Estimated by a model fitted to DFT

| Formula | Case | Theory | Remark | Charge-state transition level (0/2+) referenced to the VBM [eV] |
|---|---|---|---|---|
| cubic In₂O₃ | pair made of a S-on-O substitution and an Al-on-In substitution | ML-estimated HSE06 hybrid DFT | shallow levels aren't counted | 1.75 |